Values estimated by a neural network for possibly hypothetical materials.

## NaSmNiWO6 (P21)
ML-r²SCAN+U results
vibrational free energy at 600 K: -55 meV atom⁻¹

## W2VB2 (Immm)
ML-r2SCAN results
current spin polarization: -11 %

## Sn2GeTe3 (P-3m1)
ML-r²SCAN+rVV10 results
ab-plane effective electron mass: 0.13 mₑ

## Cs3OAt (P63/mmc)
ML-HSE06 results
reflectivity below the band gap: 0.09

## Hf3Ti2Pd3 (P63/mcm)
ML-r2SCAN results
stiffness coefficient c33: 229 GPa

## BaFe(SeO3)2 (Pna21)
ML-r²SCAN+U results
normalized volume derivative of the magnetic moment, (V/M)(dM/dV): 0.0

## CaBiO2Br (Cmcm)
ML-r2SCAN results
E_coh with spin-orbit coupling: 4.2 eV/atom

## CaGeHfO5 (C2/c)
ML-r2SCAN results
predicted change in the smallest direct energy gap per unit volumetric strain: -3.0 eV

## SrY3Cu2Ni2 (P-4)
ML-r2SCAN results
unscreened intraband plasma energy: 2.8 eV

## Sn2F7 (P42/mnm)
ML-r²SCAN+U results
vibrational free energy at 1000 K: -320 meV atom⁻¹

## Sr2SnSi2 (Cmmm)
ML-r2SCAN results
interband ε2 at 5 eV: 6.1

## B26H22Bi2Br6S4 (P1)
ML-r²SCAN + SOC results
r²SCAN bandgap including SOC: 2.3 eV

## EuHgGeS4 (Ama2)
ML-PBEsol+U results
reflectivity below the band gap: 0.21

## La2RhCuSb2O2 (P-4m2)
ML-r2SCAN results
ω_max: 477 cm^-1

## Ag2Pd (Fd-3m)
ML-r2SCAN results
vibrational free energy at 600 K: -215 meV atom⁻¹

## SrYRhAu (Amm2)
ML-r2SCAN results
remark: probably metallic, and in good metals electrons carry most of the heat
minimum phonon thermal conductivity: 0.47 W/m·K

## Ba2Ti3Te8 (C2/m)
ML-r²SCAN+rVV10 shifted to the HSE06 gap results
direct absorption onset at α = 10 μm⁻¹: 1.0 eV

## BaIr3Zn2 (R3c)
ML-r2SCAN results
real part of the dielectric constant at a wavelength of 633 nm: -5

## Lu4O4Te3 (P-4m2)
ML-r2SCAN results
energy separation between the two highest valence bands: 0.26 eV

## CaHo3AlZn3 (R3m)
ML-r2SCAN results
interband ε2 at 2 eV: 19

## NiAlIn5 (P4/mmm)
ML-r2SCAN results
stiffness coefficient c44: 9 GPa

## AuCl (I41/amd)
ML-HSE06 results
predicted direct band gap: 2.3 eV

## Ag(BF4)F2 (C2/m), Mn-for-Ag substitution, at the allowed chemical potentials that minimize its formation energy
ML-r²SCAN with HSE06 band edges results
remark: further charges may be stable
charge-state -1 formation energy (EF at the VB maximum): 3.5 eV

## Ba3YP3 (P213), evaluated at temperature T = 300 K
ML-r2SCAN results
v_median of heat-carrying phonons: 1.9 km/s

## Zr2TaRu (Imm2)
ML-r2SCAN results
interband ε2 at 3 eV: 19

## Sc4PdAl (I422)
ML-r2SCAN results
spectral reflectance R(λ) at 650 nm: 57 %

## VCuGaGe (P4/nmm)
ML-r2SCAN results
lowest plasmon frequency: 17 eV

## Zn2Au4GaSn3 (P-4m2)
ML-r2SCAN results
ratio of absorption cross-section to particle volume for a small sphere suspended in water at wavelengths of 400 to 700 nm: 12 μm²/μm³

## Fr8CsRb3Ga4H24 (P-1)
ML-r2SCAN results
non-SOC r2SCAN band gap: 3.9 eV

## Rh on top of diamond(111)
ML-r²SCAN with HSE06 band edges results
remark: this method failed a lab check
p-type Schottky barrier height: 1.1 eV

## RbAgPuSe2O (P21/m)
ML-HSE06 results
predicted direct band gap: 0.9 eV

## MgB12 (Fm-3m)
ML-PBEsol results
ρ_calc: 2.7 g/cc